Rough figures, taken from calculations and perturbed at random

monoclinic HfO2, Ba at a site normally held by Hf paired with N occupying one O site at nearest-neighbour distance by approximate HSE06 => ε(+2/-1) referenced to the valence band edge 1.84 eV
HfZrO4 (Pc), Ga_Hf-Sc_Hf complex, an ordered alloy by approximate HSE06 (remark: Ga_Hf–Sc_Hf(-4) can rearrange into a lower defect; some electrons of Ga_Hf–Sc_Hf(-4) may be the host's own; the host may rearrange around Ga_Hf–Sc_Hf(-4)) => transition level above valence band (-2/-4) 5.45 eV
bixbyite In2O3, W on In's site by approximate HSE06 (remark: at or just beyond a band edge in HSE06) => transition level above valence band (+3/+2) 2.71 eV
zinc-blende GaAs (F-43m), Si-on-As substitution immediately neighbouring Si on the As sublattice by approximate HSE06 => transition level above valence band (0/-1) 0.35 eV
α-Al2O3, Ti occupying one Al site next to an interstitial H atom by approximate HSE06 => E(+1/0) − E_VBM 5 eV
wurtzite AlN (P63mc), nearest-neighbour pair of Sc occupying one Al site and an extra N atom between lattice sites by approximate HSE06 => transition level for +1/0 relative to the VBM 1.71 eV
ZrSiO4 (I41/amd), Al on Si's site next to La on Zr's site by approximate HSE06 => ε(-1/-2) − E_V 0.91 eV
2H-MoS2 (P63/mmc), F on S's site next to a vacancy of S by approximate HSE06 (remark: F_S–v_S(+1) has its parts in two layers) => ε(+1/0) above the valence band maximum 0.31 eV
hafnon, HfSiO4, B on Si's site next to P on Si's site by approximate HSE06 => transition level above valence band (+2/+1) -0.35 eV
4H-silicon carbide (P6_3mc, No. 186), pair made of a substitutional vanadium impurity at the Si site and a substitutional Cl impurity at the C site by approximate HSE06 => transition level above valence band (0/-1) 2.76 eV
β-Ga2O3, Hf at a site normally held by Ga adjacent to Mg substituting for Ga by approximate HSE06 => transition level for +1/0 relative to the VBM -0.26 eV
hexagonal GaN, 1NN complex of O occupying one N site with the F interstitial by approximate HSE06 (remark: O_N–F_i(+2) can rearrange into a lower defect) => energy of the +2/0 transition above the valence band top 0.21 eV